# Predictions of a model fitted to DFT for known or invented materials (not simulated directly)

According to ML-r²SCAN+rVV10 with HSE06 band edges, scandium replacing phosphorus in monoclinic Sr₅P₈ (space group C2/m) (at the chemical potential limit most favorable to the defect) (remark: further charges may be stable) has an E_form at the VBM (q = -1) of 4.31 eV.
According to ML-DFT (r2SCAN), orthorhombic Sr₂Cu₂In (space group Immm) has an interband contribution to ε_2 at 5 eV of 3.75.
At the ML-DFT (r2SCAN) level, Cu2GeS3 (space group Imm2) shows a F_vib including zero-point energy at 50 K of 37.7 meV atom⁻¹.
According to ML-DFT (r2SCAN), tetragonal TiAg₉Ga₂ (space group P4/mmm) has a ΔE_f with SOC of 0.01 eV atom⁻¹.